{"compound": "Fe₂ScSn", "space_group": "Fm-3m", "method": "ML-r²SCAN", "αV/3 at 300 K [ppm/°C]": 14.7}
{"compound": "crystalline Y3ZrN4 on amorphous ZrO2", "method": "ML-r²SCAN", "remark": "a learned potential made the glass", "rigid work of separation [J m⁻²]": 2.73}
{"compound": "MgSi", "space_group": "Pnma", "method": "ML-r²SCAN", "ρ(300 K) [μΩ·cm]": 26.9}
{"compound": "amorphous As69Ca31 oxynitride with 27% N", "method": "ML-HSE06", "remark": "a learned potential made the glass", "predicted Eg including tail states [eV]": 3.58}
{"compound": "Cs₂YReN₄", "space_group": "P2₁/m", "system": "substitutional Mo on the Re site, at the allowed chemical potentials that minimize its formation energy", "method": "ML-r²SCAN with HSE06 band edges", "remark": "further charges may be stable", "E_form (EF at midgap) [eV]": 0.69}
{"compound": "La3CuGeP5", "space_group": "Ima2", "method": "ML-r²SCAN+rVV10", "formation enthalpy [eV per atom]": -1.11}
{"compound": "Al₂BiSb", "space_group": "Pmc2₁", "system": "neutral missing Sb atom, under antimony-rich conditions", "method": "ML-r²SCAN", "defect formation enthalpy ΔHf [eV]": 3.44}
{"compound": "(3 1 0)-oriented Al₃AgAs₂SeS surface", "space_group": "C2/c", "method": "ML-r²SCAN", "VBM depth below vacuum [eV]": 5.59}
{"compound": "amorphous Si₂₀.₈Y₁₅.₁O₆₄.₂", "method": "ML-r²SCAN", "remark": "a learned potential made the glass", "energy of formation (E_form) [eV per atom]": -3.29}
{"compound": "SrBi₂S₄ in bilayer form", "method": "ML-r²SCAN+rVV10", "remark": "this method failed a lab check", "work of separation W_sep [J m⁻²]": 0.305}
{"compound": "CaLaAgS3", "space_group": "Cmcm", "method": "ML-r²SCAN", "formation enthalpy [eV per atom]": -1.81}
{"compound": "In0.0625Al0.3125Ga0.625Sb/In0.25Al0.375Ga0.375Sb on GaSb(110)", "method": "ML-HSE06 with spin–orbit coupling", "remark": "this method failed a lab check", "hole barrier from In₀.₀₆₂₅Al₀.₃₁₂₅Ga₀.₆₂₅Sb into In₀.₂₅Al₀.₃₇₅Ga₀.₃₇₅Sb [eV]": -0.05}
{"compound": "NiAl(110) (Pm-3m) on a PdS₂(001) (Pbca) substrate", "method": "ML-r²SCAN+rVV10 with HSE06 band edges", "remark": "this method failed a lab check", "n-type barrier height [eV]": 0.37}
{"compound": "amorphous Sn₁₆.₃Ge₁₄.₂Ga₃.₄O₆₆.₁", "method": "ML-r²SCAN+rVV10", "remark": "a learned potential made the glass", "material density [g cm⁻³]": 5.48}
{"compound": "YTaNb₂O₆", "space_group": "C222₁", "method": "ML-r²SCAN", "bulk modulus B [GPa]": 187}
{"compound": "(0001)-oriented Sr₅Nb₄O₁₅ surface", "space_group": "P-3m1", "method": "ML-RPBE", "energy of adsorption of CO (GGA-RPBE) [eV]": -0.30}